Estimates, from a fitted model

Each compound, then its ML-estimated longitudinal velocity [m/s]
Si<sub>2.7</sub>Hf<sub>0.3</sub>N<sub>4</sub> = 9545
C2/c BaH<sub>4</sub>SO<sub>6</sub> = 4057
LuFe0.98Co0.02Sb = 4000
Tb3TaSe6 = 3986
CePtSb = 3756
Ba<sub>0.92</sub>Ni<sub>4</sub>Sb<sub>6.82</sub>Sn<sub>5.18</sub> = 4328
TlCr<sub>2</sub>AgTe<sub>2</sub>Se<sub>2</sub> = 3236
Mo<sub>0.2</sub>Se<sub>0.8</sub> = 2771